Every entry in this file is a machine-learned estimate of what the listed functional would return, not a calculated or measured result. Some random noise has been added.

[estimated HSE06 hybrid DFT] The trapping energy (energy released when the neutral cluster binds one more neutral interstitial) for the defect in diamond-cubic Ge made by adding an interstitial F atom to the CV complex is 2.6 eV.
Note on Ta (110) on HfO₂ (101) (tetragonal zirconia type) with 1/3 ML of H where the two meet (remark: not checked against measurements): work of separation (relaxed, with the impurity staying on whichever surface gives the lower energy) with estimated r2SCAN meta-GGA is 1.44 J m⁻².
Estimated relaxed separation energy per unit area for an overlayer of Pd (111) on Zr-ended aluminium diboride-type ZrB₂ (0001) with C at 3.3 atoms per nm² at the buried interface (remark: this method has passed no lab check, and failed one on pairs that react) (estimated r2SCAN+rVV10): 5.2 J m⁻².
The value we adopt for the estimated HSE06 hybrid DFT total binding energy of a dopant-vacancy complex of composition As2PV in α-germanium (remark: all defects neutral) is 4.56 eV.
Going by estimated r2SCAN+rVV10, the relaxed separation work for the interface between Rh (111) and rutile-type IrO₂ (101) containing Mn at a dose of 8.2e14 cm^-2 (remark: this method has passed no lab check, and failed one on pairs that react) should be 3.80 J m⁻².
When As on Si's site next to B on Si's site in zinc-blende SiGe (F-43m, an ordered alloy) is treated with estimated HSE06 hybrid DFT, the pairing energy (positive means attraction) for neutral defects is about 1.4 eV.
If you need the binding energy (neutral defects, positive = bound) for nitrogen in an interstitial position paired with substitutional tungsten on the scandium site in cubic Sc$_{2}$O$_{3}$ (Ia$\bar{3}$, No. 206), estimated HSE06 hybrid DFT gives 3.50 eV.
In the case of the Bi-on-Si substitution at the interface of Si (111) with an overlayer of LaCu₂ (relaxed from COD 1524225) (remark: an idealized interface), the bulk-to-interface transfer energy (dopant energy at the best interface site minus that in the semiconductor) from estimated r2SCAN meta-GGA is -1.4 eV.
The estimated r2SCAN meta-GGA value of the interfacial work of separation for NiAl (110) on B-ended aluminium diboride-type ZrB₂ (0001) with 10.4 B atoms per square nanometre trapped beneath the film (remark: not checked against measurements) is 2.2 J m⁻².
What does estimated r2SCAN meta-GGA give for the work of separation (relaxed separated slabs minus the joined interface, per unit area, with the impurity on its preferred side) of a layer of Ir (111) on a substrate of Ru-ended caesium chloride-type RuSi (111) with 11.4 atoms/nm² of B sandwiched between them (remark: not checked against measurements)? 4.22 J m⁻².
When a Fe–Ti defect pair (Fe_{Si}–Tiᵢ) in diamond cubic Si (No. 227) is treated with estimated HSE06 hybrid DFT, the pair binding energy for neutral pair from neutral constituents (positive means attraction) is 2.35 eV.
Density functional theory with estimated HSE06 hybrid DFT puts the binding energy (positive if they attract) (between neutral defects) for a complex of a Ga dopant on an Al site and vanadium at an interstitial site in AlAs at 0.51 eV.
For the Na–O complex (Na_{i}–O_{Si}) in Si-I, the pairing energy (positive means attraction) for neutral pair from neutral constituents at the estimated HSE06 hybrid DFT level of theory is 2.0 eV.
Within estimated HSE06 hybrid DFT, the overall binding energy for the InZn3V complex in diamond cubic Si (remark: all defects neutral) comes to 6.7 eV.
With the estimated r2SCAN meta-GGA functional, the segregation energy (final minus initial energy as the dopant leaves the semiconductor interior for the best interface site) for the F_i defect at the boundary between Ge (110) and a film of CoSi₂ (remark: an idealized interface) works out to about -1.1 eV.
Within the estimated r2SCAN meta-GGA approximation, the solute segregation energy (energy with the dopant at its preferred interface site less that with it in the semiconductor) for Zn occupying one Si site at the Si (110) face beneath a layer of Cu₃Se₂ (remark: an idealized interface) takes the value -1.20 eV.
System: a film of Bi (0001) on rhombohedral oxyfluoride-type YOF (0001) with 9.8 B atoms per square nanometre at the interface (remark: this method failed a lab check: a work of adhesion's change between two substrates); functional: estimated r2SCAN+rVV10; separation energy per unit area (after relaxation, impurity kept on the side that minimizes the energy): 0.4 J m⁻².
Estimated HSE06 hybrid DFT puts the stepwise interstitial binding energy for the Ni interstitial attached to a cluster of three C substituted next to a vacancy in diamond cubic silicon (remark: all defects neutral) at 2.26 eV.
